Surrogate-model predictions

Within ML-HSE06, the 1NN complex of substitutional Sb on the In site with the Na-on-In substitution in bixbyite In2O3 (remark: shallow levels aren't counted) is found to have a E_C − ε(+1/0) of 2.14 eV.